{"formula": "NiV(PO4)2", "sg": "I4/mmm", "xc": "ML-r2SCAN+U", "predicted E_gap [eV]": 1.24}
{"formula": "Hf6CoSi2", "sg": "P-62m", "xc": "ML-r2SCAN", "predicted E_gap [eV]": 0.00}